{"compound": "Sr₂TiO₄ (001) covered by Zr (0001)", "method": "ML-r2SCAN+rVV10", "remark": "this method failed a lab check", "ideal work of separation (W_sep) [J/m2]": 1.68}
{"compound": "AlCdSrNaS₄", "space_group": "Pc, monoclinic", "system": "Al vacancy diffusion, ion charge: 1, path: the easiest", "method": "ML-r2SCAN on a learned potential's paths", "diffusion energy barrier [eV]": 1.35}
{"compound": "RbErMo₂O₈", "space_group": "P2₁/c, monoclinic", "method": "ML-DFT-r2SCAN", "CBM effective mass [m_e]": 5.3}
{"compound": "Pt₃Sn (111)/Ta₂O₅ (100)", "method": "ML-r2SCAN+rVV10 with HSE06 band edges", "n-type Schottky barrier [eV]": 0.97}